{"compound": "amorphous 79SiO2·21BaO", "method": "ML-r2SCAN+rVV10", "remark": "a learned potential made the glass", "formation energy [eV/atom]": -3.1}
{"compound": "As2Mn2O7(001) slab", "space_group": "C2", "method": "an ML model of the study of adsorption in HSE06 (starting from r2SCAN's structures)", "E_ads of OH (HSE06) [eV]": 1.1}
{"compound": "PTi3", "space_group": "Pm-3m", "method": "ML-r2SCAN", "Drude plasma energy ħΩ_p [eV]": 3.9}
{"compound": "C14H12Cl2O2", "space_group": "P-1", "method": "ML-r2SCAN+rVV10", "hole eff. mass [m_0]": 6}